CaZnSnO4 (calcium zinc tin oxide) [P4322], (001) slab / ML-BEEF-vdW, on RPBE's structures / energy of adsorption E_ad of nitrogen at the BEEF-vdW level 2.56 eV
Ti3SnTe6 (titanium tin telluride) [R-3], (40-41) slab / ML-RPBE / E_ad of O using RPBE -0.58 eV
CuBiSi (copper bismuth silicide) [P213], (100) slab / ML-RPBE / RPBE E_ad(CO) -0.37 eV
Ba-Fe-Sn compound BaFeSn3 [I4mm], (110) slab / an ML model of the study of adsorption in HSE06 (starting from r2SCAN's structures) / ΔE_ads(NH3) at the HSE06 level -0.74 eV
MgGeTe3 [Pnma], (001) surface / an ML model of the study of adsorption in HSE06 (starting from r2SCAN's structures) / ΔE_ads(CO) at the HSE06 level -0.07 eV
La-Au-Sn compound LaAuSn [P63mc], (10-12) slab / ML-RPBE / E_ad of H using RPBE -0.45 eV
Ca-Ti-Co-Ni compound CaTi14Co2Ni2 [P21], (30-4) slab / an ML model of the study of adsorption in HSE06+D4 (starting from r2SCAN's structures) / ΔE_ads of H (HSE06-D4) -1.37 eV
HfNGa [Pnma], (210) slab / ML-BEEF-vdW, on RPBE's structures / CO adsorption energy (BEEF-vdW) -1.05 eV
Ca3Se4 [C2/m], (31-2) surface / ML-r2SCAN / adsorption energy E_ads of C at the r2SCAN level 4.36 eV
CdLiSBr [P3m1], (01-11) slab / ML-BEEF-vdW, on RPBE's structures / energy of adsorption E_ad of hydrogen at the BEEF-vdW level 1.31 eV
RhNiSi4 (rhodium nickel silicide) [R-3m], (01-15) slab / an ML model of the study of adsorption in HSE06+D4 (starting from r2SCAN's structures) / CH3 adsorption energy (HSE06+D4) 0.03 eV
Gd2PdGe (gadolinium palladium germanide) [P21/m], (100) slab / an ML model of the study of adsorption in HSE06+D4 (starting from r2SCAN's structures) / ΔE_ads of S (HSE06-D4) -2.96 eV
fcc copper, (111) slab / ML-r2SCAN / adsorption energy E_ads of C at the r2SCAN level 3.79 eV
Cd4ZnSe5 [I-4], (120) surface / an ML model of the study of adsorption in HSE06+D4 (starting from r2SCAN+rVV10's structures) / ΔE_ads of S (HSE06-D4) 0.75 eV
Pd-Ni-Bi compound Pd15NiBi4 [P4/mmm], (115) slab / ML-RPBE / E_ad of H using RPBE -0.44 eV
YAl2Si2 [I4/mmm], (103) surface / an ML model of the study of adsorption in HSE06 (starting from r2SCAN's structures) / H adsorption energy (HSE06) -0.27 eV
Y-Pd compound Y3Pd2 [R-3], (0001) slab / an ML model of the study of adsorption in HSE06 (starting from r2SCAN's structures) / ΔE_ads(OH) at the HSE06 level -2.69 eV
Sc5ZrNi4 [P4/mmm], (001) surface / an ML model of the study of adsorption in HSE06+D4 (starting from r2SCAN's structures) / ΔE_ads of H (HSE06-D4) -1.02 eV
Sc6Nb3W3C10 (scandium niobium tungsten carbide) [C2/m], (001) slab / ML-r2SCAN / r2SCAN E_ad(CH3) -0.57 eV
MnNb4S8 (manganese niobium sulfide) [P63/mmc], (0001) slab / ML-r2SCAN / adsorption energy E_ads of H at the r2SCAN level 0.08 eV
tristrontium silicate [I4/mcm], (100) slab / ML-RPBE / E_ad of H using RPBE -0.17 eV
Hf4V4SeN7 [P-3m1], (0001) surface / an ML model of the study of adsorption in HSE06+D4 (starting from r2SCAN's structures) / H2O adsorption energy (HSE06+D4) -0.86 eV
Cs2HfO3 (cesium hafnium oxide) [Cmce], (010) slab / ML-RPBE / E_ad of O using RPBE 2.69 eV
Mn3Ni2Pt [P3], (2-1-11) surface / ML-RPBE / RPBE E_ad(CO) -1.48 eV